PbGe$_{3}$O$_{7}$ [P2$_{1}$/m, #11] by ML-GW (G0W0@r2SCAN) => estimated bandgap energy 4.78 eV